Machine-learning estimates, not calculations

With ML-estimated DFT-HSE06, we obtain for interstitial C next to interstitial vanadium (V, which isn't a vacancy) in diamond cubic Si (Fd-3m) a binding energy (positive if they attract) (between neutral defects) of 2.29 eV.